Values estimated by a neural network for possibly hypothetical materials (not calculations):

We ran ML-r2SCAN+rVV10 on a (10-11) slab of Ca3Mg2Cu2Sb4 (space group P-3m1) (from the bulk band edges) and found that its electron affinity is 2.96 eV.
We ran ML-r²SCAN on a (101) slab of C12H9MnO3S (space group P2/m) (from the bulk band edges) and found that its electron affinity is 3.07 eV.
When the (001) surface of Cs2Li3GaO4 (space group Ibam) (from the bulk band edges) is calculated with ML-r²SCAN, the electron affinity is -1.59 eV.
We ran ML-r²SCAN on a (111) slab of Sr2VN3 (space group C2/c) (from the bulk band edges) and found that its electron affinity is 0.78 eV.
When the (100) surface of MoO3 (space group P4/ncc) (from the bulk band edges) is calculated with ML-HSE06, the electron affinity is 6.71 eV.
We ran ML-HSE06 on a (2-1-16) slab of InSbSe3 (space group R-3) (from the bulk band edges) and found that its electron affinity is 4.56 eV.
When a (010) slab of Ag2AlAsS4 (space group Pmn2_1) (from the bulk band edges) is calculated with ML-HSE06, the electron affinity is 3.84 eV.
We ran ML-r²SCAN on the (212) surface of CaSnF6 (space group P42/mcm) (from the bulk band edges) and found that its electron affinity is 4.00 eV.
We ran ML-r²SCAN on a (011) slab of Y3SbO7 (space group Cmcm) (from the bulk band edges) and found that its electron affinity is 2.64 eV.
We ran ML-r²SCAN on the (011) surface of LaSiSbO6 (space group P1) (from the bulk band edges) and found that its electron affinity is 3.26 eV.
When a (110) slab of SrC2 (space group I4/mmm) (from the bulk band edges) is calculated with ML-r²SCAN, the electron affinity is 2.86 eV.
We ran ML-r2SCAN+U on a (01-12) slab of Mg3TeO6 (space group R-3) (from the bulk band edges) and found that its electron affinity is 2.36 eV.
When a (11-21) slab of Tl2WO6 (space group P321) (from the bulk band edges) is calculated with ML-HSE06, the electron affinity is 5.86 eV.
We ran ML-HSE06 on a (100) slab of C2H5N5 (space group P2_1/c) (from the bulk band edges) and found that its electron affinity is 1.38 eV.
When a (100) slab of Pb2S3 (space group P2_1/c) (from the bulk band edges) is calculated with ML-HSE06, the electron affinity is 4.23 eV.
When the (100) surface of Sb2SeS2 (space group P21/c) (from the bulk band edges) is calculated with ML-r2SCAN+rVV10, the electron affinity is 4.25 eV.
When a (02-21) slab of Nb2LaSnO6 (space group R3) (from the bulk band edges) is calculated with ML-r2SCAN+U, the electron affinity is 2.88 eV.
When a (010) slab of La4MgO8 (space group P-1) (from the bulk band edges) is calculated with ML-HSE06, the electron affinity is 1.15 eV.
We ran ML-HSE06 on a (110) slab of ordered In0.5Ga0.5P (space group I-42d) (from the bulk band edges) and found that its electron affinity is 3.73 eV.
When a (01-12) slab of Sr6BiFe(BO3)6 (space group R-3) (from the bulk band edges) is calculated with ML-r2SCAN+U, the electron affinity is 2.98 eV.
We ran ML-r2SCAN+rVV10 on a (101) slab of Be3CdS4 (space group I-42m) (from the bulk band edges) and found that its electron affinity is 3.16 eV.
We ran ML-r2SCAN+rVV10 on a (100) slab of PrSBr (space group P2_1/c) (from the bulk band edges) (remark: 4f levels left out) and found that its electron affinity is 3.76 eV.
We ran ML-r²SCAN on a (100) slab of Ag2MgCO4 (space group I-4) (from the bulk band edges) and found that its electron affinity is 4.90 eV.
When a (101) slab of C4H6Mn2O6 (space group P2_1/c) (from the bulk band edges) is calculated with ML-r2SCAN+U, the electron affinity is 1.58 eV.
When the (02-21) surface of CdGa24PbAs26 (space group R3) (from the bulk band edges) is calculated with ML-r²SCAN, the electron affinity is 4.48 eV.
We ran ML-r2SCAN+rVV10 on the (100) surface of Gd(PO3)(OH)2 (space group P21) (from the bulk band edges) and found that its electron affinity is 1.97 eV.
When a (40-1) slab of BaSr2Cr3CoO12 (space group C2/m) (from the bulk band edges) is calculated with ML-HSE06, the electron affinity is 4.26 eV.
When a (01-15) slab of AuGaS2 (space group R-3m) (from the bulk band edges) is calculated with ML-HSE06, the electron affinity is 4.66 eV.
When a (001) slab of MgV5SbO14 (space group P-4) (from the bulk band edges) is calculated with ML-r2SCAN+U, the electron affinity is 4.89 eV.
We ran ML-HSE06 on a (001) slab of InNbO3 (space group C2/m) (from the bulk band edges) and found that its electron affinity is 3.37 eV.
We ran ML-HSE06 on a (001) slab of CaNiSi4O10 (space group P4/ncc) (from the bulk band edges) and found that its electron affinity is 0.45 eV.
We ran ML-HSE06 on a (111) slab of BiY3O6 (space group Ia-3) (from the bulk band edges) and found that its electron affinity is 1.98 eV.